ML-r2SCAN and r2SCAN+rVV10 predicts that Bi2NaO3F (space group P21/m) has a lattice contribution to the static dielectric constant of 18.8. ML-r2SCAN+U and HSE06 predicts that LiNaO2 (space group C2/m) has a lattice contribution to the static dielectric constant of 4.19. ML-r2SCAN and r2SCAN+rVV10 gives AlHgI4 (space group P-1) a lattice contribution to the static dielectric constant of 3.12. ML-r2SCAN and r2SCAN+rVV10 predicts that GaInMgSe4 (space group I-4) has a lattice contribution to the static dielectric constant of 2.97. ML-r2SCAN+U and HSE06 predicts that LiMnO2 (lithium manganese dioxide) (space group C2/m) has a lattice contribution to the static dielectric constant of 13.3. ML-r2SCAN and r2SCAN+rVV10 gives BiNaSrS3 (space group P21/m) a lattice contribution to the static dielectric constant of 22.9. ML-r²SCAN gives MgTi2PbO6 (space group P-1) a lattice contribution to the static dielectric constant of 25.9. ML-r²SCAN predicts that ZrPdO3 (space group P21) has a lattice contribution to the static dielectric constant of 13.5. ML-r²SCAN gives NaHSeO3 (space group P-1) a lattice contribution to the static dielectric constant of 3.24. ML-r2SCAN+U and HSE06 gives Sr2Co(SO3)2Br2 (space group P2) a lattice contribution to the static dielectric constant of 5.8. ML-r2SCAN+U and HSE06 predicts that WZnF6 (space group R-3) has a lattice contribution to the static dielectric constant of 3.93. ML-r2SCAN and HSE06 gives Cu2UO10Ti2 (space group C2/m) a lattice contribution to the static dielectric constant of 23.1. ML-r2SCAN and r2SCAN+rVV10 gives TlS3 (space group Aea2) a lattice contribution to the static dielectric constant of 8.9. ML-r2SCAN and r2SCAN+rVV10 gives Mg2Ge2SbP3 (space group C2) a lattice contribution to the static dielectric constant of 2.12. ML-r2SCAN+U and HSE06 gives NiZnF4 (space group P21212) a lattice contribution to the static dielectric constant of 3.80. ML-r²SCAN gives Pb3As2O8 (space group C2) a lattice contribution to the static dielectric constant of 24.4. ML-r²SCAN gives LiZn2AlS4 (space group I-4) a lattice contribution to the static dielectric constant of 2.76. ML-r2SCAN and r2SCAN+rVV10 gives GaBr3 (gallium bromide) (space group C2/m) a lattice contribution to the static dielectric constant of 1.97. ML-r2SCAN+U and HSE06 predicts that Rb3MnF5 (space group I4/mcm) has a lattice contribution to the static dielectric constant of 5.5. ML-r2SCAN and r2SCAN+rVV10 predicts that BaH4As2O4 (space group Ccce) has a lattice contribution to the static dielectric constant of 3.65. ML-r²SCAN predicts that SrZnF4 (space group I41/a) has a lattice contribution to the static dielectric constant of 9.5. ML-r²SCAN predicts that ZrNpSrO6 (space group Aem2) has a lattice contribution to the static dielectric constant of 15.1. ML-r2SCAN and r2SCAN+rVV10 predicts that Ba5Y4V16Te4S21 (space group P21) has a lattice contribution to the static dielectric constant of 5.6. ML-r2SCAN and HSE06 gives AgCuSc2O8 (space group P-1) a lattice contribution to the static dielectric constant of 8.9. ML-r2SCAN and r2SCAN+rVV10 predicts that AuGaSe (space group P21/c) has a lattice contribution to the static dielectric constant of 4.29. ML-r2SCAN and r2SCAN+rVV10 predicts that SeOF2 (seleninyl difluoride) (space group P21) has a lattice contribution to the static dielectric constant of 3.06. ML-r²SCAN gives Na2BaO2 (space group I41/amd) a lattice contribution to the static dielectric constant of 16.0. ML-r2SCAN+U and HSE06 predicts that TiCuZnO4 (space group C2) has a lattice contribution to the static dielectric constant of 16.9. ML-r²SCAN predicts that TiNa2Si6O15 (space group Ibam) has a lattice contribution to the static dielectric constant of 4.15. ML-r²SCAN predicts that YP3O9 (yttrium polyphosphate) (space group Cc) has a lattice contribution to the static dielectric constant of 3.21. ML-r²SCAN gives CeBaN2 (space group R-3m) a lattice contribution to the static dielectric constant of 88. ML-r²SCAN predicts that NdBiO3 (space group Pnma) has a lattice contribution to the static dielectric constant of 19.9.